# Approximate values from a learned model for possibly hypothetical materials

compound	symmetry	system	method	work function [eV]
(1 1 0) BaNi₂PdPt surface	No. 230	-	ML-DFT-r2SCAN	2.90
SrAu4Sn6	I-42m	(103) surface	ML-DFT-r2SCAN	4.01
MgRh2P2	I4/mmm	(001) surface	ML-DFT-r2SCAN	3.46
(2 0 -1) Mn₂NbS₆ surface	No. 12	-	ML-DFT-r2SCAN	5.51